Surrogate-model predictions

crystal	method	remark	interfacial work of separation [J m-2]
cubic ZnAl₂S₄(111) grown on tetragonal CaCrO₄(100)	ML-predicted r2SCAN+rVV10	-	0.83
Fd-3m Ti2C(111) on F-43m ZnTe(110)	ML-predicted r2SCAN+rVV10	this method failed a lab check: work of separation	2.4
hexagonal Sr(101̄0) grown on cubic LiTl(110)	ML-predicted r2SCAN+rVV10	-	1.09
CuPd(110) on Ti-ended Ti3SiC2(0001) (312 MAX structure)	ML-predicted r2SCAN+rVV10	this method has passed no lab check, and failed one on pairs that react	4.73
hexagonal Ti(0001) grown on hexagonal Co(0001)	ML-predicted r2SCAN+rVV10	-	5.22
hexagonal LiPd(101̄0) grown on rhombohedral NaErS₂(101̄4)	ML-predicted r2SCAN+rVV10	this method failed a lab check: work of separation	1.25
Pm-3m TiIr3(110) on Fm-3m Ca(100)	ML-predicted r2SCAN+rVV10	-	2.95
Im-3m Na(110) on R-3m Ti8C5(01-15)	ML-predicted r2SCAN+rVV10	-	1.13
Cmc21 SrBi2Ta2O9(100) on F-43m GaP(100)	ML-predicted r2SCAN+rVV10	-	1.84
La(001) in contact with HfC(110)	ML-predicted r2SCAN+rVV10	this method has passed no lab check, and failed one on pairs that react	3.62
orthorhombic Ni₂Ge(001) grown on orthorhombic SrCO₃(101)	ML-predicted r2SCAN+rVV10	this method failed a lab check: work of separation	0.91
P-3m1 AgScSe2(10-12) on R-3m LaCuO2(01-12)	ML-predicted r2SCAN+rVV10	-	0.95